Rough figures, taken from calculations and perturbed at random

approximate HSE06 run on monoclinic HfO2, defect pair of Sr incorporated on the Hf sublattice and F incorporated on the O sublattice (remark: the host may rearrange around F_O–Sr_Hf(+1)) finished: trap level Et − Ev (+/−) = 0.96 eV
approximate HSE06 run on 2H-AlN, defect pair of a native N interstitial and S incorporated on the N sublattice (remark: S_N–N_i(+4) has rearranged away from the named sites; S_N–N_i(+4) may not be converged) finished: binding energy (S_N^+ + N_i^3+ -> (S_N–N_i)^4+, > 0 is attractive) = -0.83 eV
approximate HSE06 run on diamond cubic Si, defect pair of a B substitutional and an As substitutional finished: binding energy (Fermi level at the valence band maximum, > 0 is attractive) = -0.15 eV
approximate HSE06 run on corundum (Al2O3), Fe incorporated on the Al sublattice finished: trap level Et − Ev (0/−) = 4.32 eV
approximate HSE06 run on 4H-SiC in P63mc, Al on Si's site next to Si on C's site finished: binding energy (Al_Si^0 + Si_C^+ -> (Al_Si–Si_C)^+, > 0 is attractive) = 0.99 eV
approximate HSE06 run on wurtzite GaN, defect pair of Sn incorporated on the Ga sublattice and Fe incorporated on the Ga sublattice finished: binding energy (Fermi level at the conduction band minimum, > 0 is attractive) = 0.47 eV
approximate HSE06 run on α-quartz SiO2, defect pair of Zr incorporated on the Si sublattice and Al incorporated on the Si sublattice finished: binding energy (neutral defects, > 0 is attractive) = 0.01 eV